Formula; Space group; Case; Theory; Remark; Result
amorphous SiO2/HfO2 with an oxide layer of 75% Pr and 25% Mg; -; -; ML-r2SCAN meta-GGA; "a learned potential made the glass; this method failed a lab check; the HfO2 is largely crystalline"; gate threshold voltage shift -0.57 V
K2InGaS4; No. 15; (11-2) surface, from the bulk band edges; ML-HSE06 hybrid DFT; -; ionization potential 5.8 eV
amorphous Hf0.62Si0.38O1.8N0.14; -; -; ML-r2SCAN meta-GGA; a learned potential made the glass; static relative permittivity 12
RhPdS; No. 62; (100) surface; ML-r2SCAN meta-GGA; -; work function Φ 5.1 eV
Ta5Si3/α-Ga2O3 (0001) Schottky junction; -; -; ML-r2SCAN with HSE06 band edges; this method failed a lab check; n-type SBH 0.5 eV
kiddcreekite (Cu6SnWS8); -; Sb substituting for Sn; ML-HSE06 hybrid DFT; further charges may be stable; transition level ε(+1/0) measured from the VBM 1.0 eV
BAs; F-43m; (110) surface; an ML model of the study of adsorption in HSE06 (starting from r2SCAN's structures); -; E_ads(F) from HSE06 -0.7 eV
ScIn5O4; No. 10; (11-2) surface; ML-RPBE; -; RPBE ΔE_ads(*H) 0.1 eV
amorphous Zr43La35Ta22 oxide; -; -; ML-r2SCAN meta-GGA; a learned potential made the glass; static relative permittivity 23
ZrTa2TiSnC2; No. 6; -; ML-r2SCAN meta-GGA; -; formation energy per atom -0.7 eV/atom
WIr/InGaAs2 (001) Schottky junction; -; -; ML-r2SCAN meta-GGA; -; interface energy 1.3 J/m^2
K2Tl2TcMoF12; P-1; -; ML-HSE06 hybrid DFT; -; electronic part of the relative permittivity (ε_el) 2.4
Zn2HfO4; No. 91; O vacancy (v_O) diffusion, ion charge: -2, path: the easiest; ML-r2SCAN on a learned potential's paths; -; activation barrier for hopping 0.9 eV
Sc2RuZn; No. 123; (201) surface; ML-r2SCAN meta-GGA; -; γ_surf 1.7 J/m^2
Al2CdCu2SnS7; No. 121; -; ML-r2SCAN meta-GGA; without LO-TO splitting; highest Γ-point phonon frequency 449 cm^-1
AlAs0.5Sb0.5/InP on GaSb(110); -; -; ML-HSE06+SOC; this method failed a lab check; conduction band lineup (InP measured from AlAs0.5Sb0.5) -0.9 eV
CuAs4O7; No. 63; -; ML-r2SCAN+U, with HSE06's ε∞; -; static ε_r 8
monolayer GaSe on HfSiS; -; -; ML-r2SCAN+rVV10; -; work of separation without relaxation 0.3 J/m^2
Ca2OBr2; Pnma; Br vacancy, in the growth that favours it most; ML-r2SCAN with HSE06 band edges; further charges may be stable; defect formation enthalpy with the Fermi energy at midgap -0.1 eV
Pd5Cu7; C2/m; -; ML-r2SCAN meta-GGA; -; estimated energy band gap 0.0 eV
a-ZrO2 with a crystalline Rh overlayer, interfacial oxygen 2 nm⁻²; -; -; ML-r2SCAN meta-GGA; a learned potential made the glass; ideal work of separation with unrelaxed surfaces 1.8 J/m^2
Re; No. 194; Pt at infinite dilution; ML-r2SCAN meta-GGA; -; dissolution energy from the elemental solute -0.4 eV
CaZnO2; No. 33; Sc substituting for Ca; ML-DD-RSH-CAM; further charges may be stable; transition level ε(+1/0) measured from the VBM 5.5 eV
ZnP2 (001) [P4_32_12] on top of AgInO2 (01-12) [R-3m]; -; -; ML-r2SCAN+rVV10; this method failed a lab check; work per unit area to separate the interface into two free surfaces 1.0 J/m^2
LaCuMgTe3; No. 11; interstitial Cu, under the most favorable growth conditions for the defect; ML-r2SCAN+rVV10 with HSE06 band edges; further charges may be stable; defect formation enthalpy with the Fermi energy at midgap 0.7 eV
Pt5Ga3 on Ge(111); -; -; ML-r2SCAN with HSE06 band edges; this method failed a lab check; n-type SBH 0.7 eV
Ba2SiO4; No. 62; N substituting for O; ML-HSE06 hybrid DFT; further charges may be stable; transition level ε(0/-1) measured from the VBM 2.7 eV
Er2(SO3)3; P-1; at 300 K; ML-r2SCAN meta-GGA; -; κ_L (isotopically pure) 2.0 W/mK
ScAl3; No. 166; -; ML-r2SCAN meta-GGA; -; bulk modulus B_0 89 GPa
interface between a-P0.7Ti0.3O1.5 and monolayer WS2; -; -; ML-r2SCAN with hybrid band edges; "a learned potential made the glass; this method failed a lab check"; conduction band discontinuity (P0.7Ti0.3O1.5 relative to WS2) 1.0 eV
ScZr6In; P4/mmm; (101) surface; ML-r2SCAN meta-GGA; -; work function Φ 3.6 eV
CsBe4Tl3F12; No. 164; -; ML-r2SCAN meta-GGA; without LO-TO splitting; highest Γ-point phonon frequency 918 cm^-1